Estimates for ideal, clean interfaces

Calculations on magnesium bismuthate (100) covered by titanium monosilicide (210) with ML-estimated r²SCAN+rVV10 (remark: this method failed a lab check: work of separation) yield an interfacial work of separation of 4.45 J/m2. With ML-estimated r²SCAN+rVV10, we obtain for Sb2AsS2 (20-1) covered by Hf3Te2 (001) (remark: this method failed a lab check: work of separation) an interfacial work of separation of 0.35 J/m2. Calculations on zinc fluoride (110) covered by Ca3AsN (100) with ML-estimated r²SCAN+rVV10 yield an interfacial work of separation of 1.29 J/m2. Calculations on molybdenum disilicide (001) covered by titanium aluminide (101) with ML-estimated r²SCAN+rVV10 (remark: this method has passed no lab check, and failed one on pairs that react) yield an interfacial work of separation of 3.54 J/m2. Calculations on Ga-terminated Ti2GaC (0001) covered by rhodium (001) with ML-estimated r²SCAN+rVV10 (remark: this method has passed no lab check, and failed one on pairs that react) yield an interfacial work of separation of 4.98 J/m2. With ML-estimated r²SCAN+rVV10, we obtain for Fm-3m Ir2P(110) on Cmc21 Bi2SiO5(100) (remark: this method failed a lab check: work of separation) an interfacial work of separation of 1.67 J/m2. Calculations on niobium arsenide (103) covered by zirconium monotelluride (10-11) with ML-estimated r²SCAN+rVV10 yield an interfacial work of separation of 2.22 J/m2. With ML-estimated r²SCAN+rVV10, we obtain for silicon (100) covered by niobium monoxide (100) (remark: this method failed a lab check: work of separation) an interfacial work of separation of 3.26 J/m2. With ML-estimated r²SCAN+rVV10, we obtain for silica (001) [P41212] covered by molybdenum (110) (remark: this method failed a lab check: work of separation) an interfacial work of separation of 2.18 J/m2. With ML-estimated r²SCAN+rVV10, we obtain for BaO-terminated barium zirconate (001) covered by niobium (110) (remark: this method failed a lab check: a work of adhesion's change between two substrates) an interfacial work of separation of 1.05 J/m2. With ML-estimated r²SCAN+rVV10, we obtain for AuSn4 (001) covered by niobium (100) an interfacial work of separation of 2.93 J/m2. With ML-estimated r²SCAN+rVV10, we obtain for BaCu2S2 (100) covered by titanium aluminum carbide 312 (0001) (remark: this method failed a lab check: work of separation) an interfacial work of separation of 3.58 J/m2. Calculations on Ba5Ta4O15 (0001) covered by AuSn4 (001) with ML-estimated r²SCAN+rVV10 (remark: this method failed a lab check: work of separation) yield an interfacial work of separation of 0.51 J/m2. Calculations on P63/mmc Ti3Al(0001) on P63/mmc Be(0001) with ML-estimated r²SCAN+rVV10 yield an interfacial work of separation of 3.79 J/m2. With ML-estimated r²SCAN+rVV10, we obtain for P4/mmm PdHg(110) on Fm-3m Rh(111) an interfacial work of separation of 3 J/m2. Calculations on tantalum monoboride (010) covered by ZrW2 (110) with ML-estimated r²SCAN+rVV10 yield an interfacial work of separation of 5.65 J/m2. With ML-estimated r²SCAN+rVV10, we obtain for magnesium (10-10) covered by Cr3C (011) an interfacial work of separation of 2.89 J/m2. Calculations on Sb(0001) on CaF2(110) (fluorite structure) with ML-estimated r²SCAN+rVV10 (remark: this method failed a lab check: a work of adhesion's change between two substrates) yield an interfacial work of separation of 0.26 J/m2. With ML-estimated r²SCAN+rVV10, we obtain for neodymium gallate (110) covered by LaRu2 (111) (remark: this method failed a lab check: work of separation) an interfacial work of separation of 2.22 J/m2. With ML-estimated r²SCAN+rVV10, we obtain for SrCaGe (001) covered by YPd3 (100) (remark: this method failed a lab check: work of separation) an interfacial work of separation of 2.33 J/m2. Calculations on BaPd (010) covered by zinc (0001) with ML-estimated r²SCAN+rVV10 yield an interfacial work of separation of 1.25 J/m2. With ML-estimated r²SCAN+rVV10, we obtain for AuZn (100) covered by vanadium (100) an interfacial work of separation of 3.52 J/m2. With ML-estimated r²SCAN+rVV10, we obtain for Fddd TiGe2(111) on P63mc CdS(11-20) (remark: this method failed a lab check: work of separation) an interfacial work of separation of 0.5 J/m2. Calculations on hafnium silicate (101) covered by tetrairon nitride (110) with ML-estimated r²SCAN+rVV10 (remark: this method failed a lab check: work of separation) yield an interfacial work of separation of 2.27 J/m2. With ML-estimated r²SCAN+rVV10, we obtain for I-42d ZnCN2(110) on Fm-3m NaCl(110) an interfacial work of separation of 0.47 J/m2. With ML-estimated r²SCAN+rVV10, we obtain for Pm-3m BaSnO3(110) on P4/nmm LaOF(100) an interfacial work of separation of 1.78 J/m2. With ML-estimated r²SCAN+rVV10, we obtain for Fm-3m HfN(100) on Fm-3m BaS(100) (remark: this method failed a lab check: work of separation) an interfacial work of separation of 0.86 J/m2. Calculations on ditantalum silicide (112) covered by trititanium aluminide (0001) with ML-estimated r²SCAN+rVV10 yield an interfacial work of separation of 4.45 J/m2. Calculations on LaOS (110) covered by manganese telluride (0001) with ML-estimated r²SCAN+rVV10 yield an interfacial work of separation of 0.6 J/m2. Calculations on calcium titanate (100) covered by Nb3Au (100) with ML-estimated r²SCAN+rVV10 (remark: this method failed a lab check: work of separation) yield an interfacial work of separation of 2.27 J/m2. Calculations on Ir3Ge7 (110) covered by zirconium digermanide (021) with ML-estimated r²SCAN+rVV10 yield an interfacial work of separation of 2.1 J/m2. Calculations on tin telluride (110) covered by La3TaO7 (001) with ML-estimated r²SCAN+rVV10 yield an interfacial work of separation of 0.67 J/m2.